According to ML-HSE06, interstitial Bi in RbBiS2 (R-3m) (remark: further charges may be stable) has a (1+/0) defect level above the top of the valence band of 1.97 eV. According to ML-HSE06, substitutional Sn on the In site in tetragonal AlInAg₂Te₄ (I4̄) (remark: further charges may be stable) has a (1+/0) defect level above the top of the valence band of 0.98 eV. At the ML-DD-RSH-CAM level, S vacancy in Tl3Sc2PuS6 (C2/m) (remark: further charges may be stable) shows a (1+/0) defect level above the top of the valence band of 1.54 eV. At the ML-r²SCAN with HSE06 band edges level, Fe on Mg's site in Cu2MgO4 (I41/a) (remark: further charges may be stable) shows a (1+/0) defect level above the top of the valence band of 1.67 eV. At the ML-r²SCAN with HSE06 band edges level, substitutional F on the O site in monoclinic Ga₄SiO₈ (C2/m) (remark: further charges may be stable) shows a (1+/0) defect level above the top of the valence band of 4.25 eV. According to ML-r²SCAN+rVV10 with HSE06 band edges, substitutional Ni on the Mg site in tetragonal ZnCdMg₂S₄ (I4̄2m) (remark: further charges may be stable) has a (1+/0) defect level above the top of the valence band of 0.65 eV. According to ML-r²SCAN+rVV10 with HSE06 band edges, antisite Cd on the Ag sublattice in tetragonal CdAg₂GeS₄ (I4̄2m) (remark: further charges may be stable) has a (1+/0) defect level above the top of the valence band of 1.59 eV. At the ML-r²SCAN+rVV10 with HSE06 band edges level, substitutional F on the S site in monoclinic BaS₂ (C2/c) (remark: further charges may be stable) shows a (1+/0) defect level above the top of the valence band of 0.91 eV. At the ML-DD-RSH-CAM level, substitutional Zn on the Pb site in cubic PbTe (Fm3̄m) (remark: further charges may be stable) shows a (1+/0) defect level above the top of the valence band of 0.01 eV. According to ML-HSE06, substitutional Se on the As site in monoclinic BaAs₂O₆ (C2/c) (remark: further charges may be stable) has a (1+/0) defect level above the top of the valence band of 3.12 eV. At the ML-HSE06 level, substitutional Br on the O site in orthorhombic Ta₂MgO₆ (Pbcn) (remark: further charges may be stable) shows a (1+/0) defect level above the top of the valence band of 4.47 eV. At the ML-r²SCAN with HSE06 band edges level, antisite Te on the Rb sublattice in rhombohedral RbTe₃O₆F (R3̄) (remark: further charges may be stable) shows a (1+/0) defect level above the top of the valence band of 2.87 eV. At the ML-r²SCAN with HSE06 band edges level, Mn on Al's site in NaPbAl5O9 (P21/c) (remark: further charges may be stable) shows a (1+/0) defect level above the top of the valence band of 1.95 eV. According to ML-HSE06, substitutional Ca on the Ag site in monoclinic Ag₂SO₃ (P2₁/c) (remark: further charges may be stable) has a (1+/0) defect level above the top of the valence band of 2.65 eV. According to ML-HSE06, interstitial H in GaP (F-43m) (remark: further charges may be stable) has a (1+/0) defect level above the top of the valence band of 1.34 eV. At the ML-HSE06 level, substitutional Hf on the Hg site in cubic Hg₃MgTe₄ (P4̄3m) (remark: further charges may be stable) shows a (1+/0) defect level above the top of the valence band of 0.77 eV. At the ML-r²SCAN+rVV10 with HSE06 band edges level, substitutional Sb on the Sn site in tetragonal Sn₂HgMgAs₄ (I4̄) (remark: further charges may be stable) shows a (1+/0) defect level above the top of the valence band of 0.43 eV. At the ML-r²SCAN+rVV10 with HSE06 band edges level, the Ba self-interstitial in tetragonal Zn₂BaAs₂ (P4̄2₁c) (remark: further charges may be stable) shows a (1+/0) defect level above the top of the valence band of 0.78 eV. At the ML-HSE06 level, substitutional N on the O site in tetragonal double perovskite GaSr₂SbO₆ (remark: further charges may be stable) shows a (1+/0) defect level above the top of the valence band of 1.26 eV. At the ML-HSE06 level, substitutional Br on the O site in triclinic Rb₂ZnSbO₄H (P1̄) (remark: further charges may be stable) shows a (1+/0) defect level above the top of the valence band of 2.96 eV. At the ML-HSE06 level, substitutional F on the Te site in tetragonal Cd₄TeSe₂S (I4̄2m) (remark: further charges may be stable) shows a (1+/0) defect level above the top of the valence band of 1.54 eV. At the ML-r²SCAN+rVV10 with HSE06 band edges level, substitutional Sm on the Cd site in orthorhombic ZnCd₂Te₂Se (Cmc2₁) (remark: further charges may be stable; 4f levels left out) shows a (1+/0) defect level above the top of the valence band of 1.76 eV. According to ML-HSE06, the As vacancy in triclinic GaCs₃As₂ (P1̄) (remark: further charges may be stable) has a (1+/0) defect level above the top of the valence band of 1.05 eV. At the ML-r²SCAN with HSE06 band edges level, substitutional Fe on the Al site in hexagonal AlCuO₂ (P6₃/mmc) (remark: further charges may be stable) shows a (1+/0) defect level above the top of the valence band of 0.44 eV.